Surrogate-model predictions

ML-HSE06 run on monoclinic HfZrO4 (Pc, no. 7), C_Hf–Mn_Zr complex, ordered alloy finished: pairing energy for neutral defects (positive if bound) = 0.58 eV
ML-HSE06 run on monoclinic HfO2 (P2_1/c, no. 14), B_Hf–V_O complex (remark: shallow levels aren't counted) finished: trap level E_t − E_v (2+/+) = 0.63 eV
ML-estimated HSE06 run on rutile GeO2 (P4_2/mnm, no. 136), I_O–Cl_i complex (remark: shallow levels aren't counted) finished: trap level E_t − E_v (4+/2+) = 0.06 eV
ML-HSE06 run on rutile SnO2 (P4_2/mnm, no. 136), N_O–Cr_i complex finished: pairing energy for (N_O–Cr_i)^{3+} formed from N_O^{0} + Cr_i^{3+} (positive if bound) = 0.6 eV
ML-estimated HSE06 run on InGaZnO4 (P2/m), I on O's site next to Mg on Ga's site, an ordered alloy finished: pairing energy for E_F = E_v + E_g/2 (positive if bound) = 0.71 eV
ML-predicted HSE06 run on hexagonal La2O3 (P-3m1), Zn on La's site next to interstitial Mn finished: pairing energy for (Zn_La–Mn_i)^{+} formed from Zn_La^{-} + Mn_i^{2+} (positive if bound) = 1.34 eV
surrogate HSE06 run on bixbyite In2O3 (Ia-3), Sr on In's site next to interstitial Cl finished: pairing energy for n-type limit, E_F = E_c (positive if bound) = 0.72 eV
ML-estimated HSE06 run on 4H-SiC, Sb_Si–Si_C complex finished: pairing energy for p-type limit, E_F = E_v (positive if bound) = -0.14 eV
surrogate r2SCAN run on Cu (Fm-3m), La migration by the vacancy mechanism, fcc, on Cu's site, paired with a vacancy of Cu finished: migration barrier = 1.2 eV
estimated r2SCAN run on cubic MgO (Fm-3m, no. 225), vacancy-mediated titanium diffusion on the magnesium sublattice, rock-salt, 2- charge state finished: migration barrier = 2.52 eV
ML-predicted HSE06 run on β-Si3N4, Ta_Si–Y_Si complex (remark: shallow levels aren't counted) finished: trap level E_t − E_v (-/2-) = 5.01 eV
estimated HSE06 run on cubic CeO2, Zn_Ce–O_i complex (remark: shallow levels aren't counted) finished: trap level E_t − E_v (2-/4-) = 2.69 eV